an ML model of the study of adsorption in HSE06 (starting from r2SCAN's structures) gives the (0001) surface of AsSe [P-3m1] an Ead of O using HSE06 of 2.3 eV.

ML-r2SCAN+rVV10 predicts that SrMg9BeZnSb4P4 [P21/m] has a me* of 0.4 mₑ.

ML-DFT-r2SCAN predicts that As as a dilute alloying solute in In [I4/mmm] has a dissolution energy from the elemental solute of 0.4 eV.

ML-HSE06 + SOC predicts that an In0.375Ga0.625As0.5Sb0.5/AlSb0.75As0.25 heterostructure, pseudomorphic on In0.125Al0.875Sb(110) (remark: this method failed a lab check) has a valence-band offset (In0.375Ga0.625As0.5Sb0.5 minus AlAs0.25Sb0.75) of 0.3 eV.

ML-DFT-r2SCAN gives YScCu2Ga [I-4m2] a bulk modulus K of 89 GPa.

ML-r2SCANh predicts that ordered Mg0.5Zn0.5Fe2SiN4 [P2/m] has an εs of 13.

ML-DFT-r2SCAN gives La2SeO6 [P21/c] (at 300 K) an isotopically pure lattice thermal conductivity of 3 W/(m·K).

ML-r2SCAN+rVV10 with HSE06 band edges predicts that ZnO(10-10) (P6_3mc)/NdAlO3(10-14) (R-3c) (remark: 4f levels left out) has a valence-band offset (ZnO minus NdAlO3) of 0.7 eV.